{"compound": "monoclinic O4PRbZn", "space_group": "P21, monoclinic", "method": "ML-HSE06 hybrid DFT", "predicted electronic band gap [eV]": 5.9}
{"compound": "orthorhombic Al2CuF2O7Pd2", "space_group": "Pnma, orthorhombic", "system": "neutral V_Cu defect, Cu-rich", "method": "ML-r2SCAN meta-GGA", "ΔE_f [eV]": 3.7}
{"compound": "monoclinic Ba4LuTe12W2Y", "space_group": "P21, monoclinic", "method": "ML-r2SCAN meta-GGA", "predicted electronic band gap [eV]": 0.0}
{"compound": "monoclinic Fe2Hf3Rh2", "space_group": "C2/m, monoclinic", "system": "(20-1) surface", "method": "ML-r2SCAN meta-GGA", "surface energy γ [J/m^2]": 2.1}
{"compound": "monoclinic La3O6Sc", "space_group": "C2/c, monoclinic", "system": "(010) surface", "method": "ML-r2SCAN meta-GGA", "surface energy γ [J/m^2]": 1.0}
{"compound": "rock salt-type LiF(001)–CuPd(110) interface", "method": "ML-r²SCAN+rVV10 with HSE06 band edges", "n-type barrier height [eV]": 6.4}
{"compound": "Fe3Si/a-HfSiO4, with 7 O/nm² at the interface", "method": "ML-r2SCAN meta-GGA", "remark": "a learned potential made the glass", "W_sep (unrelaxed) [J/m^2]": 1.7}
{"compound": "trigonal CaMgO8S2", "space_group": "P-3m1, trigonal", "system": "(0001) surface", "method": "ML-RPBE", "E_ads(N) from RPBE [eV]": 3.0}
{"compound": "titanium in ruthenium at 700 K", "method": "ML-r2SCAN meta-GGA", "Gibbs energy of GB segregation [eV]": -0.3}
{"compound": "Sc3CoC4 on CdTe(110)", "method": "ML-r²SCAN with HSE06 band edges", "remark": "this method failed a lab check", "n-type barrier height [eV]": 0.0}
{"compound": "ScB12 on 6H-SiC(0001)", "method": "ML-r2SCAN meta-GGA", "specific interfacial energy [J/m^2]": 1.4}
{"compound": "B-type pentoxide-type Ta2O5(111)–Pd(001) interface", "method": "ML-r²SCAN+rVV10", "remark": "this method failed a lab check", "work of separation (WoS) [J/m^2]": 1.1}
{"compound": "a-Ta0.6P0.4O2.5 on 4H-SiC", "method": "ML-r²SCAN with hybrid band edges", "remark": "a learned potential made the glass; this method failed a lab check", "conduction band discontinuity (insulator relative to the semiconductor) [eV]": 1.2}
{"compound": "cubic Al3Ir2Ni13U3", "space_group": "F-43m, cubic", "system": "(110) surface", "method": "ML-DFT (PBEsol)", "E_vac − E_F [eV]": 4.3}
{"compound": "1L-TiS3/NiTe2 interface", "method": "ML-r²SCAN+rVV10", "W_ad (unrelaxed) [J/m^2]": 0.3}
{"compound": "amorphous Ga56Ge44 oxide", "method": "an ML model of a learned potential", "density (d) [g/cm3]": 3.9}